Machine-learning estimates, not calculations

P-3m1 Ta2C(0001) on Pm-3m YAg(111) | estimated r²SCAN+rVV10 | work of separation 3.37 J/m^2
MoB₂ (101̄4) [R3̄m]/PbI₂ (0001) [P6₃mc] junction | estimated r²SCAN+rVV10 (remark: this method failed a lab check: work of separation) | work of separation 0.5 J/m^2
V₃B₂ (100) [P4/mbm]/TmMg (100) [Pm3̄m] junction | estimated r²SCAN+rVV10 | work of separation 3.51 J/m^2
NdMg₂ (111) [Fd3̄m]/Rb₂S (111) [Fm3̄m] junction | estimated r²SCAN+rVV10 (remark: this method failed a lab check: work of separation) | work of separation 0.5 J/m^2
PtCoO₂ (112̄0) (delafossite structure) with an Ir (001) overlayer | estimated r²SCAN+rVV10 (remark: this method has passed no lab check, and failed one on pairs that react) | work of separation 3.06 J/m^2
Ir₂Si (010) [Pnma]/Cu₃Ge (100) [Pmmn] junction | estimated r²SCAN+rVV10 | work of separation 3.28 J/m^2
P42/mnm MgSb2O6(100) on P213 OsSi(100) | estimated r²SCAN+rVV10 | work of separation 2.87 J/m^2
ScSi (111) [Cmcm]/Ag (100) [Fm3̄m] junction | estimated r²SCAN+rVV10 | work of separation 1.86 J/m^2
FeNi₃ (110) [Pm3̄m]/KNdTe₂ (101̄4) [R3̄m] junction | estimated r²SCAN+rVV10 (remark: this method failed a lab check: work of separation) | work of separation 1.59 J/m^2
MgAs₄ (101) [P4₁2₁2]/SrTiN₂ (001) [P4/nmm] junction | estimated r²SCAN+rVV10 | work of separation 0.82 J/m^2
MgCu₂ (110) [Fd3̄m]/CdS (110) [F4̄3m] junction | estimated r²SCAN+rVV10 (remark: this method failed a lab check: work of separation) | work of separation 1.47 J/m^2
Co (111) [Fm3̄m]/TaGe₂ (101̄0) [P6₂22] junction | estimated r²SCAN+rVV10 | work of separation 3.43 J/m^2